At the ML-r2SCAN+rVV10 level, amorphous Sb9Zn16La75 (remark: a learned potential made the glass) shows a per-atom formation energy of -0.3 eV atom⁻¹.

According to ML-r2SCAN+rVV10, amorphous Al84Nb9Si7 oxide (remark: a learned potential made the glass) has a per-atom formation energy of -3.2 eV atom⁻¹.

According to ML-r2SCAN+rVV10, amorphous B–Ca–Si–O (20.1 at.% B, 10.4 at.% Ca, 9.6 at.% Si and 59.8 at.% O) (remark: a learned potential made the glass) has a per-atom formation energy of -2.9 eV atom⁻¹.

According to ML-r2SCAN+rVV10, amorphous In–Sn–Si–O (17.8 at.% In, 10.9 at.% Sn, 7.6 at.% Si and 63.7 at.% O) (remark: a learned potential made the glass) has a per-atom formation energy of -2.0 eV atom⁻¹.

At the ML-r2SCAN+rVV10 level, amorphous Ba–Ti–Sr–O (27 at.% Ba, 9.9 at.% Ti, 8.1 at.% Sr and 55 at.% O) (remark: a learned potential made the glass) shows a per-atom formation energy of -3.1 eV atom⁻¹.

At the ML-r2SCAN+rVV10 level, amorphous GeAsSe (atomic ratio Ge:As:Se = 22:9:69) (remark: a learned potential made the glass) shows a per-atom formation energy of -0.1 eV atom⁻¹.

According to ML-r2SCAN+rVV10, amorphous Al–Nb–Hf–Ti–O (12.2 at.% Al, 8.5 at.% Nb, 6.8 at.% Hf, 6.5 at.% Ti and 66 at.% O) (remark: a learned potential made the glass) has a per-atom formation energy of -3.2 eV atom⁻¹.

According to ML-r2SCAN+rVV10, amorphous Ge35S52Te13 (remark: a learned potential made the glass) has a per-atom formation energy of -0.2 eV atom⁻¹.

According to ML-r2SCAN+rVV10, amorphous Zr–Hf–Si–O–N (18.9 at.% Zr, 9.6 at.% Hf, 5.9 at.% Si, 59 at.% O and 6.6 at.% N) (remark: a learned potential made the glass) has a per-atom formation energy of -3.3 eV atom⁻¹.

According to ML-r2SCAN+rVV10, amorphous Sn–In–Zn–Ge–O (17.9 at.% Sn, 10.1 at.% In, 6.7 at.% Zn, 2.6 at.% Ge and 62.8 at.% O) (remark: a learned potential made the glass) has a per-atom formation energy of -1.7 eV atom⁻¹.

At the ML-r2SCAN+rVV10 level, amorphous BC:H (61 at.% B, 30 at.% C and 9 at.% H, density 2.397 g/cm³) (remark: a learned potential made the glass) shows a per-atom formation energy of 0.3 eV atom⁻¹.

According to ML-r2SCAN+rVV10, amorphous Si91Y9 oxynitride with 78% N (remark: a learned potential made the glass) has a per-atom formation energy of -1.5 eV atom⁻¹.

At the ML-r2SCAN+rVV10 level, amorphous GeTeSe (atomic ratio Ge:Te:Se = 16:21:63) (remark: a learned potential made the glass) shows a per-atom formation energy of 0.0 eV atom⁻¹.

According to ML-r2SCAN+rVV10, amorphous Al75Fe25 oxynitride with 28% N (remark: a learned potential made the glass) has a per-atom formation energy of -2.4 eV atom⁻¹.

According to ML-r2SCAN+rVV10, amorphous Ta–Hf–O–N (28.4 at.% Ta, 3.5 at.% Hf, 48.4 at.% O and 19.8 at.% N) (remark: a learned potential made the glass) has a per-atom formation energy of -2.6 eV atom⁻¹.

At the ML-r2SCAN+rVV10 level, amorphous Ti–Hf–Y–O (18 at.% Ti, 9 at.% Hf, 7.6 at.% Y and 65.4 at.% O) (remark: a learned potential made the glass) shows a per-atom formation energy of -3.6 eV atom⁻¹.

According to ML-r2SCAN+rVV10, amorphous Si–La–B–O (23 at.% Si, 8.1 at.% La, 4.2 at.% B and 64.6 at.% O) (remark: a learned potential made the glass) has a per-atom formation energy of -3.1 eV atom⁻¹.

At the ML-r2SCAN meta-GGA level, amorphous FeMnTaMo (atomic ratio Fe:Mn:Ta:Mo = 67:20:7:6) (remark: a learned potential made the glass) shows a per-atom formation energy of 0.2 eV atom⁻¹.

According to ML-r2SCAN+rVV10, amorphous Al–Ge–O–N (23.9 at.% Al, 17.3 at.% Ge, 35.9 at.% O and 23 at.% N) (remark: a learned potential made the glass) has a per-atom formation energy of -1.9 eV atom⁻¹.

At the ML-r2SCAN+rVV10 level, amorphous GeSbTeS (atomic ratio Ge:Sb:Te:S = 8:4:38:50) (remark: a learned potential made the glass) shows a per-atom formation energy of 0.0 eV atom⁻¹.

According to ML-r2SCAN+rVV10, amorphous Zr–Si–O (26.7 at.% Zr, 6.7 at.% Si and 66.7 at.% O) (remark: a learned potential made the glass) has a per-atom formation energy of -3.5 eV atom⁻¹.

At the ML-r2SCAN+rVV10 level, amorphous C77H23 at 2.351 g/cm³ (remark: a learned potential made the glass) shows a per-atom formation energy of 0.4 eV atom⁻¹.

According to ML-r2SCAN+rVV10, amorphous Ta–Sr–Hf–Si–O (16.1 at.% Ta, 8.7 at.% Sr, 6.4 at.% Hf, 2.3 at.% Si and 66.4 at.% O) (remark: a learned potential made the glass) has a per-atom formation energy of -3.3 eV atom⁻¹.

At the ML-r2SCAN+rVV10 level, amorphous Hf51Al49 oxynitride with 7% N (remark: a learned potential made the glass) shows a per-atom formation energy of -3.3 eV atom⁻¹.

At the ML-r2SCAN+rVV10 level, amorphous Ge47Sb24Se29 (remark: a learned potential made the glass) shows a per-atom formation energy of 0.0 eV atom⁻¹.

At the ML-r2SCAN+rVV10 level, amorphous SnGeAsTe (atomic ratio Sn:Ge:As:Te = 12:50:14:24) (remark: a learned potential made the glass) shows a per-atom formation energy of 0.1 eV atom⁻¹.

At the ML-r2SCAN+rVV10 level, amorphous Hf–Al–O (26.4 at.% Hf, 8.3 at.% Al and 65.3 at.% O) (remark: a learned potential made the glass) shows a per-atom formation energy of -3.6 eV atom⁻¹.

According to ML-r2SCAN+rVV10, amorphous LaC (atomic ratio La:C = 43:57, density 2.343 g/cm³) (remark: a learned potential made the glass) has a per-atom formation energy of -0.2 eV atom⁻¹.

At the ML-r2SCAN+rVV10 level, amorphous Al81La19 oxide (remark: a learned potential made the glass) shows a per-atom formation energy of -3.4 eV atom⁻¹.

According to ML-r2SCAN+rVV10, amorphous Hf–Al–O–N (22.4 at.% Hf, 19.8 at.% Al, 24.3 at.% O and 33.5 at.% N) (remark: a learned potential made the glass) has a per-atom formation energy of -2.3 eV atom⁻¹.

According to ML-r2SCAN meta-GGA, amorphous FeBC (atomic ratio Fe:B:C = 80:9:11) (remark: a learned potential made the glass) has a per-atom formation energy of 0.1 eV atom⁻¹.

According to ML-r2SCAN+rVV10, amorphous Si55Zr27Hf18 oxide (remark: a learned potential made the glass) has a per-atom formation energy of -3.3 eV atom⁻¹.